Neural-network predictions for known or invented materials

According to ML-DFT (r2SCAN), Ir2Ni5 in C2/c has a bulk over shear modulus of 2.49.